# Estimates from a network trained on simulations for materials that may not exist

We ran ML-r2SCAN+rVV10 on amorphous Sb53Te32S15 (remark: a learned potential made the glass) and found that its formation energy is 0.0 eV/atom.
We ran ML-r2SCAN+rVV10 on amorphous P42Sb23S21Te14 (remark: a learned potential made the glass) and found that its formation energy is 0.0 eV/atom.
When amorphous Ge35As12Sb16Te37 is calculated with ML-r2SCAN+rVV10 (remark: a learned potential made the glass), the formation energy is 0.1 eV/atom.
We ran ML-r2SCAN+rVV10 on amorphous (ZrO2)0.958(Ta2O5)0.042 (remark: a learned potential made the glass) and found that its formation energy is -3.6 eV/atom.
When amorphous Hf51Ga49 oxide is calculated with ML-r2SCAN+rVV10 (remark: a learned potential made the glass), the formation energy is -2.9 eV/atom.
We ran ML-r2SCAN+rVV10 on amorphous (ZnO)0.599(In2O3)0.198(HfO2)0.156(SnO2)0.048 (remark: a learned potential made the glass) and found that its formation energy is -2.0 eV/atom.
We ran ML-r2SCAN on amorphous Fe87B9Nb4 (remark: a learned potential made the glass) and found that its formation energy is 0.1 eV/atom.
We ran ML-r2SCAN+rVV10 on amorphous Si16As7S77 (remark: a learned potential made the glass) and found that its formation energy is -0.3 eV/atom.
We ran ML-r2SCAN+rVV10 on amorphous (Al2O3)0.73(Ga2O3)0.27 (remark: a learned potential made the glass) and found that its formation energy is -2.9 eV/atom.
We ran ML-r2SCAN+rVV10 on amorphous Ge22In15Te63 (remark: a learned potential made the glass) and found that its formation energy is -0.1 eV/atom.
When amorphous Ge67S33 is calculated with ML-r2SCAN+rVV10 (remark: a learned potential made the glass), the formation energy is 0.0 eV/atom.
When amorphous Hf47Si42Sc11 oxynitride with 39% N is calculated with ML-r2SCAN+rVV10 (remark: a learned potential made the glass), the formation energy is -2.6 eV/atom.
We ran ML-r2SCAN+rVV10 on amorphous Si76B24 oxide (remark: a learned potential made the glass) and found that its formation energy is -2.9 eV/atom.
We ran ML-r2SCAN+rVV10 on amorphous (TiO2)0.509(SiO2)0.335(B2O3)0.156 (remark: a learned potential made the glass) and found that its formation energy is -3.0 eV/atom.
We ran ML-r2SCAN+rVV10 on amorphous (GeO2)0.696(Ta2O5)0.171(Al2O3)0.095(HfO2)0.038 (remark: a learned potential made the glass) and found that its formation energy is -2.3 eV/atom.
When amorphous (SnO2)0.5(ZnO)0.25(ZrO2)0.16(SiO2)0.09 is calculated with ML-r2SCAN+rVV10 (remark: a learned potential made the glass), the formation energy is -2.1 eV/atom.
When amorphous Ga37Se63 is calculated with ML-r2SCAN+rVV10 (remark: a learned potential made the glass), the formation energy is -0.5 eV/atom.
When amorphous Hf89Y7Al4 oxynitride with 23% N is calculated with ML-r2SCAN+rVV10 (remark: a learned potential made the glass), the formation energy is -3.2 eV/atom.
When amorphous (In2O3)0.7(Ga2O3)0.22(Al2O3)0.08 is calculated with ML-r2SCAN+rVV10 (remark: a learned potential made the glass), the formation energy is -1.9 eV/atom.
When amorphous (TiO2)0.67(ZrO2)0.27(SiO2)0.06 is calculated with ML-r2SCAN+rVV10 (remark: a learned potential made the glass), the formation energy is -3.4 eV/atom.
When amorphous Ge70Zr17Y13 oxide is calculated with ML-r2SCAN+rVV10 (remark: a learned potential made the glass), the formation energy is -2.3 eV/atom.
We ran ML-r2SCAN+rVV10 on amorphous La51B17N19H13 (ρ = 2.275 g/cm³) (remark: a learned potential made the glass) and found that its formation energy is -0.7 eV/atom.
We ran ML-r2SCAN on amorphous W53Zr19B28 (remark: a learned potential made the glass) and found that its formation energy is 0.0 eV/atom.
When amorphous (In2O3)0.818(HfO2)0.182 is calculated with ML-r2SCAN+rVV10 (remark: a learned potential made the glass), the formation energy is -2.0 eV/atom.
We ran ML-r2SCAN+rVV10 on amorphous Si16Ge6Te32Se46 (remark: a learned potential made the glass) and found that its formation energy is -0.2 eV/atom.
We ran ML-r2SCAN+rVV10 on amorphous (ZrO2)0.507(Y2O3)0.254(K2O)0.239 (remark: a learned potential made the glass) and found that its formation energy is -3.4 eV/atom.
We ran ML-r2SCAN+rVV10 on amorphous Zr28Te31Se41 (remark: a learned potential made the glass) and found that its formation energy is -0.8 eV/atom.
We ran ML-r2SCAN+rVV10 on amorphous (ZrO2)0.681(SrO)0.272(Al2O3)0.047 (remark: a learned potential made the glass) and found that its formation energy is -3.6 eV/atom.
We ran ML-r2SCAN+rVV10 on amorphous Bi46Ni40Ti14 oxide (remark: a learned potential made the glass) and found that its formation energy is -1.7 eV/atom.
When amorphous Si93Al3Zr4 at 3.338 g/cm³ is calculated with ML-r2SCAN+rVV10 (remark: a learned potential made the glass), the formation energy is 0.2 eV/atom.
We ran ML-r2SCAN+rVV10 on amorphous La79Si21 oxide (remark: a learned potential made the glass) and found that its formation energy is -3.6 eV/atom.
We ran ML-r2SCAN+rVV10 on amorphous (Al2O3)0.437(ZrO2)0.385(HfO2)0.133(Y2O3)0.044 (remark: a learned potential made the glass) and found that its formation energy is -3.4 eV/atom.